Estimates, from a fitted model

# ML-estimated fundamental gap [eV]; ML-estimated Debye temperature θ_D [K]; ML-estimated total thermal conductivity [W/m·K]; ML-estimated volume per atom [Å³]; ML-estimated heat of formation [eV atom⁻¹]
Ca$_{0.62}$Eu$_{1.38}$CoO$_4$ = 1.6 394 4.09 12.14 -2.72
Eu0.5Ba0.5As2Fe2 = 0.40 275 2.06 19.68 -0.64
Tl2Hg2PtCl8 = 2.7 115 0.343 27.2 -0.87
Cs$_3$Sb$_{0.84}$Bi$_{1.16}$Cl$_9$ = 2.8 149 0.304 33.5 -1.60
Mg$_3$ScH$_3$O$_6$ = 5.9 648 5.2 9.08 -2.55
Eu$_2$Ti$_3$CoS$_{10}$ = 0.54 312 0.99 19.79 -1.59
AsGa$_{0.27}$In$_{0.73}$ = 0.56 260 8.7 26.4 -0.31
EuCu$_3$Al$_4$O$_{12}$ (Im-3, #204) = 1.6 676 6.4 9.12 -2.41
AgSbP$_2$Se$_6$ = 1.7 171 1.20 25.2 -0.19
NiCl$_{0.2}$F$_{1.8}$ = 5.3 432 5.1 11.88 -2.13
FeTe$_{0.94}$S$_{0.06}$ = 0.54 195 2.63 21.2 -0.15
AgZn2InS4 = 2.3 266 2.19 21.9 -0.76
Hg$_{2.99}$Cd$_{0.01}$AsS$_4$Br = 2.4 159 0.436 24.6 -0.30
Rb0.2K0.8Cl = 8.2 212 2.98 32.3 -2.26
Sm2Sc2BaS7 = 1.9 307 1.18 23.3 -2.31
SrLuAgS3 = 2.7 255 1.27 22.4 -1.81